A fitted model's guesses for possibly hypothetical materials (not first-principles results)

ML-r²SCAN predicts that a (101) slab of lanthanum manganese iridium nitride La2MnIrN4 in P4/mmm has a work function φ of 2.9 eV.
ML-r²SCAN gives the Lu-Sc-Cu compound LuScCu in I4/mmm a shear modulus of elasticity of 37 GPa.
ML-HSE06 + SOC gives Al0.8125Ga0.1875As0.9375Sb0.0625/Al0.25Ga0.75P on AlAs0.5P0.5(001) (remark: this method failed a lab check) a valence band discontinuity ΔEv (positive if higher in Al0.8125Ga0.1875As0.9375Sb0.0625) of 0.3 eV.
ML-r2SCAN+rVV10 with HSE06 band edges predicts that a cubic Co2MnSn(100) contact to hexagonal MoS2(0001) (remark: this method failed a lab check) has a ΦBn of 0.6 eV.